formula; symmetry; functional; estimated energy band gap [eV]
NaSbS2; C2/c, no. 15; ML-r2SCAN+rVV10; 1.08
MnIr2Zn intermetallic; Fm-3m, no. 225; ML-r2SCAN; 0.00
bismuth rhenium oxide Bi2Re2O9; I4/mmm, no. 139; ML-r2SCAN; 0.00
SrPtSeO6; Cmce, no. 64; ML-PBEsol; 1.43
lithium cobalt manganese oxide Li5Co2MnO8; Pm, no. 6; ML-r2SCAN+U; 1.31
Ni2IrPt3 intermetallic; Cmmm, no. 65; ML-r2SCAN; 0.00
Sr2AuMg intermetallic; Fm-3m, no. 225; ML-r2SCAN; 0.00
SrCaNBr; R3m, no. 160; ML-r2SCAN; 2.64